# Surrogate-model predictions for known or invented materials (not simulated directly)

With ML-r2SCAN+rVV10, we obtain for amorphous Ge23Te36Se41 (remark: a learned potential made the glass) a Young's modulus of 16.6 GPa.
Calculations on the YF3 (111)–Mg (0001) interface with ML-r2SCAN+rVV10 (remark: this method failed a lab check) yield a work of separation of 0.53 J/m².
Calculations on the point defect Li_Zn in ZnAl2Te4 (zinc aluminum telluride) in I-4 with ML-DFT-HSE06 (remark: further charges may be stable) yield a transition level above valence band (0/-1) of 0.12 eV.
Calculations on the (112) surface of LiRh2Ge2 in I4/mmm with ML-RPBE yield an adsorption energy of O by RPBE of 0.53 eV.
With ML-r2SCAN with HSE06's shift, we obtain for non-crystalline Hf32.8Sr8.7O26.9N31.6 (remark: a learned potential made the glass; this method failed a lab check) a predicted Tauc gap of 3.16 eV.
Calculations on MgS/In0.4375Al0.4375Ga0.125As0.0625P0.9375 on GaAs(110) with ML-HSE06+SOC (remark: this method failed a lab check) yield a hole barrier from the first layer into the second of -2.07 eV.
With ML-r2SCAN+rVV10 with HSE06 band edges, we obtain for monolayer ZrS2 on Sn(101) (remark: this method failed a lab check) an electron barrier of 0.32 eV.
Calculations on the As (0001)/1L GaS contact with ML-r2SCAN+rVV10 yield a unrelaxed work of separation of 0.22 J/m².
With ML-DFT-r2SCAN, we obtain for Pa8TiS17 in C2/m a predicted band gap of 0.00 eV.
With ML-r2SCAN+rVV10 with HSE06 band edges, we obtain for an I4_1/amd YPO4 (100)/P6_3mc CdSe (10-10) heterostructure a valence offset (film less substrate) of -2.91 eV.
With ML-DFT-r2SCAN, we obtain for the (112) surface of La2Ni5Ge2 in P4/mmm a surface energy of 1.13 J/m2.
With ML-r2SCAN+rVV10 with HSE06 band edges, we obtain for Tl(0001) on Sr-ended SrZrO3(010) (orthorhombic perovskite structure) an electron barrier of 2.14 eV.
Calculations on SrLu2HfS6 in C2/m with ML-r2SCAN+rVV10 yield a hole mass of 0.78 m_e.
With ML-DFT-r2SCAN, we obtain for PbScAlS4 in Pnma a formation energy of -1.42 eV/atom.
Calculations on amorphous Al0.35Mg0.27Ti0.26Si0.12O1.55 with an ML model of a learned potential yield a density of 3.20 g/cm³.
Calculations on the RuAl (110)/1L Sb2Te3 contact with ML-r2SCAN+rVV10 with HSE06 band edges (remark: this method failed a lab check) yield an electron barrier of -0.14 eV.
With ML-DFT-r2SCAN, we obtain for the neutral point defect V_Dy in DyPt2Ge2 in P4/nmm (μ_Dy at the Dy-rich limit) a formation energy of 4.12 eV.
Calculations on the S–Se antisite pair in In2SeS2 in I4_1md (charge: 0) with ML-r2SCAN+rVV10 yield an energy to exchange two nearby atoms of 0.14 eV.
With ML-DFT-r2SCAN, we obtain for amorphous Ti41Al33Hf19Zr7 oxide (remark: a learned potential made the glass) a static dielectric constant of 19.0.
Calculations on Cu2CdGeSeS3 in Cm (300 K) with ML-DFT-r2SCAN yield an isotopically pure lattice thermal conductivity of 4.3 W/(m K).
With ML-DFT-r2SCAN, we obtain for P as a dilute alloying solute in Sn (elemental tin) in Fd-3m a heat of solution from its element of 0.60 eV.
Calculations on the CaWO4 (001)–Ag (111) interface with ML-r2SCAN+rVV10 (remark: this method failed a lab check) yield a work of separation of 0.45 J/m².
Calculations on NaAc3Se4 in Cmmm with ML-r2SCAN+rVV10 yield a plasma frequency of 3.47 eV.
Calculations on β-Al1.5In0.5O3/β-AlIn0.25Ga0.75O3 on β-Ga2O3(−201) with an ML model of a dielectric-dependent hybrid+SOC (remark: this method failed a lab check) yield a hole barrier from the first layer into the second of 0.01 eV.
With ML-r2SCAN+rVV10 with HSE06 band edges, we obtain for a P4/mbm KAlF4 (001)/Pnma Sb2S3 (100) heterostructure a valence offset (film less substrate) of -2.78 eV.
Calculations on a film of HfW2 on Si (110), with segregated P with ML-r2SCAN with HSE06 band edges (remark: this method failed a lab check) yield an electron barrier of 0.34 eV.
With ML-DFT-r2SCAN, we obtain for a (001)-oriented CaPt5P surface in P4/mmm a surface energy of 1.29 J/m2.
Calculations on Er5Si3 on Si(110) with ML-r2SCAN with HSE06 band edges (remark: this method failed a lab check; 4f levels left out) yield an electron barrier of 0.36 eV.
Calculations on GaTaSb2O6 in C222_1 (temperature: 300) with ML-DFT-r2SCAN yield a mean lattice thermal conductivity with one isotope of each element at 300 K by the Boltzmann equation in r2SCAN of 2.31 W/(m K).
Calculations on a film of V3B2 on Si (111) with ML-r2SCAN with HSE06 band edges (remark: this method failed a lab check) yield an electron barrier of 0.50 eV.
Calculations on Cs2K9Tl15Bi12 in C2/m with ML-DFT-HSE06 yield a predicted band gap of 0.00 eV.
Calculations on La2ScZrAs4 in P2/m with ML-DFT-HSE06 yield a predicted band gap of 0.00 eV.